Surrogate-model predictions

With ML-estimated r2SCAN+rVV10, we obtain for rhombohedral PdCoO2(0001) on orthorhombic CaTiO3(001) (remark: this method failed a lab check: work of separation) an ideal work of separation of 1.9 J/m².
With ML-estimated r2SCAN+rVV10, we obtain for Ru(0001) in contact with ZrSi2(001) (remark: this method has passed no lab check, and failed one on pairs that react) an ideal work of separation of 4.27 J/m².
With ML-estimated r2SCAN+rVV10, we obtain for B2 PrMg(110) on orthorhombic ZrGe2(010) an ideal work of separation of 2.62 J/m².
With ML-estimated r2SCAN+rVV10, we obtain for rhombohedral Ni3S2(10-11) on hexagonal NiSb(0001) an ideal work of separation of 2.39 J/m².
With ML-estimated r2SCAN+rVV10, we obtain for NiAs-type RhTe(10-10) on tetragonal NbTe4(100) an ideal work of separation of 0.37 J/m².
With ML-estimated r2SCAN+rVV10, we obtain for cubic NiAl(110) on orthorhombic Sb2S3(100) (remark: this method failed a lab check: work of separation) an ideal work of separation of 0.71 J/m².
With ML-estimated r2SCAN+rVV10, we obtain for tetragonal Y2BiO2(101) on tetragonal NbPd3(112) an ideal work of separation of 1.93 J/m².
With ML-estimated r2SCAN+rVV10, we obtain for cubic HfRu(110) on orthorhombic YGe3(010) an ideal work of separation of 3.78 J/m².
Calculations on I4/mmm WSi2(101) on Pm-3m HfRu(111) with ML-estimated r2SCAN+rVV10 yield an ideal work of separation of 4.47 J/m².
Calculations on orthorhombic Sr2Sn(001) on tetragonal Si3Ge(210) [diamond structure (310)] with ML-estimated r2SCAN+rVV10 yield an ideal work of separation of 1.77 J/m².
Calculations on orthorhombic BaZnF4(010) on orthorhombic Sc2S3(001) with ML-estimated r2SCAN+rVV10 yield an ideal work of separation of 0.83 J/m².
Calculations on monoclinic Co2Al9(001) on kesterite Cu2ZnGeTe4(001) with ML-estimated r2SCAN+rVV10 (remark: this method failed a lab check: work of separation) yield an ideal work of separation of 1.63 J/m².